Estimates for ideal, clean interfaces

Formula  Functional  Remark  Work of separation [J/m²]
NdSe2(100) [P21/c] on NdSF(001) [P4/nmm]  estimated r2SCAN+rVV10  -  0.44
LuIr2(110) [Fd-3m] on Zn2PN3(100) [Cmc21]  estimated r2SCAN+rVV10  this method failed a lab check: work of separation  2.35
CoSn(10-10) [P6/mmm] on ThRh3(100) [Pm-3m]  estimated r2SCAN+rVV10  -  3.94
CrI3(0001) [R-3] on C(111) [Fd-3m]  estimated r2SCAN+rVV10  -  0.81